At the ML-r²SCAN+rVV10 level, the Sc2Cu2In(201) surface [P4/mbm, No. 127] shows a surface energy of 1.6 J/m2.
According to ML-r2SCAN meta-GGA, Y2MgZn4 [C2/m, No. 12] has a predicted band gap of 0.0 eV.
According to ML-r2SCAN meta-GGA, Sn2Ta2O7 [P41212, No. 92] has an electronic permittivity of 5.9.
At the ML-r²SCAN+rVV10 level, the Ba3Pd2As3(001) surface [Cmcm, No. 63] shows a surface energy of 0.7 J/m2.
At the ML-r2SCAN meta-GGA level, In3SbS6 [P-3, No. 147] shows an electronic permittivity by r2SCAN of 8.
According to ML-r2SCAN meta-GGA, Ba2Pt6GaSn [R-3m, No. 166] has a bulk modulus of 105 GPa.
At the ML-r²SCAN+rVV10 level, non-crystalline InAsSe (atomic ratio In:As:Se = 15:42:43) (remark: a learned potential made the glass) shows a formation energy of -0.2 eV/atom.
At the ML-r²SCAN+rVV10 level, WSi2N4 monolayer/Pt3Sn(111) shows a unrelaxed work of separation of 0.5 J/m².